Output of a DFT surrogate for materials that may not exist

We ran ML-r2SCAN meta-GGA on LaY2Ag6 (P6/mmm) and found that its best-axis ρλ is 11.3 ×10⁻¹⁶ Ω m². When intermetallic Ag₃Au₁₂Fe (P4/mmm) is calculated with ML-r2SCAN meta-GGA, the best-axis ρλ is 12.1 ×10⁻¹⁶ Ω m². When Na₆La₂₁GeSbAu (C2) is calculated with ML-r2SCAN meta-GGA, the best-axis ρλ is 40.8 ×10⁻¹⁶ Ω m². When YCo2Zn3 (Imma) is calculated with ML-r2SCAN meta-GGA, the best-axis ρλ is 13.0 ×10⁻¹⁶ Ω m². We ran ML-r2SCAN meta-GGA on Ba₂YbF₆ (barium ytterbium fluoride) (Cmce) and found that its best-axis ρλ is 140 ×10⁻¹⁶ Ω m². We ran ML-r2SCAN meta-GGA on Nb3Zr2 (P4/mbm) and found that its best-axis ρλ is 7.7 ×10⁻¹⁶ Ω m². We ran ML-r2SCAN meta-GGA on EuRh2SnBi (P4/nmm) and found that its best-axis ρλ is 14.4 ×10⁻¹⁶ Ω m². We ran ML-r2SCAN meta-GGA on GaZnSbS₄ (Imma) and found that its best-axis ρλ is 150 ×10⁻¹⁶ Ω m². When intermetallic Hf₃NiAu (Imma) is calculated with ML-r2SCAN meta-GGA, the best-axis ρλ is 15.6 ×10⁻¹⁶ Ω m². When intermetallic Zr₃Zn₃Ga (Imm2) is calculated with ML-r2SCAN meta-GGA, the best-axis ρλ is 8.9 ×10⁻¹⁶ Ω m². We ran ML-r2SCAN meta-GGA on intermetallic Y₂Pt₃Al (Fmmm) and found that its best-axis ρλ is 13.4 ×10⁻¹⁶ Ω m². When MoPt6Al (P4/mmm) is calculated with ML-r2SCAN meta-GGA, the best-axis ρλ is 15.5 ×10⁻¹⁶ Ω m².